A fitted model's guesses for known or invented materials:

[ML-HSE06 hybrid DFT] Rb2Ba2Mo3RuO16 (C2): estimated band-gap energy = 2.46 eV